formula, functional, mass density [g/cm^3]
amorphous Si65Al28Y7 oxide, an ML model of a learned potential, 2.51
non-crystalline (SiO2)0.964(Sc2O3)0.036, an ML model of a learned potential, 2.24
amorphous Si83Sc17 oxide, an ML model of a learned potential, 2.35
amorphous Al10As8Te49Se33, an ML model of a learned potential, 4.98
a-Al2O3-SrO-Ta2O5-SiO2 (molar ratio 28.7:50.3:11.2:9.8), an ML model of a learned potential, 4.41
non-crystalline As59Sb20Te7Se14, an ML model of a learned potential, 5.15
non-crystalline (SiO2)0.726(Al2O3)0.274, an ML model of a learned potential, 2.41
non-crystalline Ge23Sb29Te48, an ML model of a learned potential, 5.81
non-crystalline (Al2O3)0.336(SiO2)0.601(Sc2O3)0.063, an ML model of a learned potential, 2.61
non-crystalline (SiO2)0.895(Al2O3)0.105, an ML model of a learned potential, 2.25
non-crystalline Ge13Te14S73, an ML model of a learned potential, 2.87
amorphous Si67Mg17Y16 oxide, an ML model of a learned potential, 2.82
amorphous Si76Y18Ti6 oxide, an ML model of a learned potential, 2.71
non-crystalline (GeO2)0.734(Al2O3)0.215(Y2O3)0.051, an ML model of a learned potential, 3.49
non-crystalline (Al2O3)0.468(GeO2)0.387(Sc2O3)0.145, an ML model of a learned potential, 3.35
amorphous Ta41Sr30Si29 oxynitride with 40% N, an ML model of a learned potential, 5.61
amorphous Si67Al26Ti7 oxynitride with 32% N, an ML model of a learned potential, 2.71
non-crystalline (Al2O3)0.377(SiO2)0.551(La2O3)0.072, an ML model of a learned potential, 3.01
non-crystalline Bi16Si20As6Se41S17, an ML model of a learned potential, 3.72
non-crystalline (SiO2)0.73(TiO2)0.27, an ML model of a learned potential, 2.48
non-crystalline As36Se64, an ML model of a learned potential, 4.23
amorphous Ge37Si28Se25Ga10, an ML model of a learned potential, 4.35
non-crystalline (SiO2)0.497(MgO)0.466(Al2O3)0.036, an ML model of a learned potential, 2.60
amorphous As80Ti20 oxide, an ML model of a learned potential, 3.65
non-crystalline (SiO2)0.773(Al2O3)0.123(Y2O3)0.104, an ML model of a learned potential, 2.80
non-crystalline Si9Sb21Se70, an ML model of a learned potential, 4.52
non-crystalline Si0.84Ta0.16O1.618N0.308, an ML model of a learned potential, 3.22
non-crystalline Ga3Si14Te70Se13, an ML model of a learned potential, 4.91
amorphous Sb74Y26 oxide, an ML model of a learned potential, 4.64
non-crystalline As7Sb35Te34S24, an ML model of a learned potential, 5.24
non-crystalline Al0.79Ga0.21O0.879N0.414, an ML model of a learned potential, 3.31
non-crystalline Ge11Te13S76, an ML model of a learned potential, 2.79